Values estimated by a neural network for materials that may not exist (not first-principles results):

When Ti5TaBi2 (space group #115) is calculated with ML-r²SCAN, the states at Fermi level with spin-orbit coupling is 0.8 per eV per atom.